Learned estimates of DFT results for materials that may not exist (not first-principles results).

| crystal | symmetry | case | theory | remark | result |
|---|---|---|---|---|---|
| amorphous Si82Ti18 oxide | - | - | ML-HSE06 | a learned potential made the glass | predicted E_g (with band tails) 5.19 eV |
| CsMnSb | P4/nmm | at 300 K | ML-r²SCAN+rVV10 | - | phonon thermal conductivity of the isotopically pure crystal 2.65 W/mK |
| Li(100)/MoO3(100) junction | - | - | ML-r²SCAN+rVV10 | this method failed a lab check | work of separation W_sep 3.83 J/m2 |
| hexagonal In7Mg12Sr2 | P-6 | Mg_In–In_Mg double antisite, charge: 0 | ML-r2SCAN | - | defect formation energy E_form of a closely spaced antisite pair 0.41 eV |
| PbTe(100)/tetragonal BaTiO3(100) | - | - | ML-r²SCAN+rVV10 with HSE06 band edges | - | ΔE_v (PbTe relative to BaTiO3) 2.78 eV |
| NiB–ZnO(0001) interface | - | - | ML-r2SCAN | - | interfacial energy 0.91 J/m2 |
| rhombohedral BeSr3Si2Te2O14 | R3m | - | ML-r2SCAN | - | hole mass 4.1 m₀ |
| tetragonal Ga2ZnGeN4 | I-42m | C on the N site | ML-r²SCAN with HSE06 band edges | further charges may be stable | trap level E_t − E_v (1+/0) 0.06 eV |
| cubic Nb2Zr4Rb2SbN7 | F-43m | (100) face | ML-r2SCAN | - | surface energy per unit area 0.51 J/m2 |
| Mo(110)/1L WSi2N4 contact | - | - | ML-r²SCAN+rVV10 | - | unrelaxed interfacial cleavage energy 0.88 J/m2 |
| triclinic C18H34N4O10U | P-1 | (01-1) face | ML-r²SCAN+rVV10 | - | IP 6.09 eV |
| orthorhombic GdTeBr | Pmmn | - | ML-r²SCAN+rVV10 and HSE06 | - | optical permittivity ε_opt 5.51 |